GeCuP [P4/n] by ML-r²SCAN => plasma frequency 1.65 eV
amorphous AlZrOx (Al:Zr = 86:14) by ML-r2SCAN+rVV10 (remark: a learned potential made the glass) => formation energy -3.29 eV/atom
BaMn2Pt4O11 [C2/c] by ML-r²SCAN => bulk modulus 144 GPa
Sr solute in Rh at 700 K by ML-r²SCAN => free energy of segregation to grain boundaries -1.82 eV
Ga₂(GeO₃)₃ [P6₃/m] by ML-r²SCAN => bulk modulus 80 GPa
Na₂YScS₄ [P2/m] by ML-r2SCAN+D4 => shear modulus 36.6 GPa
Ga₂₇Sb₂₆N [P1] by ML-HSE06 => estimated band gap 0.48 eV
Cu(111) on NiSi(111) (MnP structure) by ML-r2SCAN+rVV10 (remark: this method failed a lab check) => work of separation 3.10 J/m²
MgSnN2 [Pna21], Li on Mg's site by ML-DD-RSH-CAM (remark: further charges may be stable) => transition level above valence band (0/-1) 1.18 eV
Os(0001) on ZrO2(101) (tetragonal zirconia structure) by ML-r2SCAN+rVV10 with HSE06 band edges => electron barrier 2.18 eV
amorphous zinc indium oxide (Zn₀.₅₄In₀.₄₆O₁.₂₃) by ML-r²SCAN (remark: a learned potential made the glass) => static dielectric constant 14.4
amorphous Mo–Ga–Si–Te (37 at.% Mo, 4 at.% Ga, 23 at.% Si and 36 at.% Te) by ML-r2SCAN+D3 (remark: a learned potential made the glass) => formation energy -0.78 eV/atom
FeVO4 [Pnma], (210) surface, from the bulk band edges by ML-HSE06 => ionization potential 8.93 eV
amorphous InZnSiOx (In:Zn:Si = 47:28:25) by ML-r2SCAN+rVV10 (remark: a learned potential made the glass) => Young's modulus 93 GPa
Pnna BiTaO4(100) on Pna21 MgSiN2(120), fit 2 by ML-r2SCAN+rVV10 with HSE06 band edges => valence offset (film less substrate) -1.01 eV
In₂V₃Ru(202̄1) [P6₃/mmc] by ML-r²SCAN => work function 4.21 eV